Estimated by a model fitted to DFT

alpha-BeO, first-neighbour pair formed by Li at an interstitial site and an extra C atom between lattice sites / ML-predicted HSE06 / pair binding energy for a Fermi level at the conduction band's bottom: 0.61 eV
InGaZnO4 (space group P2/m), nearest-neighbour configuration of a single Mn interstitial and a single Al atom replacing In, an ordered alloy / estimated HSE06 / energy lowering upon pairing, Al_In(0) + Mn_i(+3) → Al_In–Mn_i(+3): 0.61 eV
cubic BAs (space group F-43m), single Li atom replacing B immediately neighbouring N at an interstitial site / ML-HSE06 (remark: shallow levels aren't counted) / transition level above valence band (0/-1): 0.51 eV
Si (space group Fd-3m), interstitially diffusing As carrying total charge 0, diamond-cubic / ML-r2SCAN / kinetic barrier to long-range diffusion: 0.3 eV
Hf0.5Zr0.5O2 in hafnia's polar orthorhombic form, with Hf and Zr in alternate (001) planes, single Zr vacancy paired with a single Zr vacancy at nearest-neighbour distance / ML-predicted HSE06 (remark: shallow levels aren't counted) / thermodynamic -6/-8 level above the valence band: 2.58 eV
monoclinic HfO2, B_Hf bound to a nearest-neighbour Hf vacancy with charge -5 / surrogate HSE06 / long-range migration barrier: 2.42 eV
sapphire (Al₂O₃), defect pair of an Al-site vacancy and a vanadium interstitial defect / ML-HSE06 / binding energy Eb (positive means attraction) for V_Al¹⁻ + vanadiumᵢ³⁺ -> (V_Al-vanadiumᵢ)²⁺: 4.32 eV
α-quartz SiO2, oxygen vacancy paired with a F_i interstitial / surrogate HSE06 / binding energy associated with v_O(+2) + F_i(-1) → v_O–F_i(+1): 4.79 eV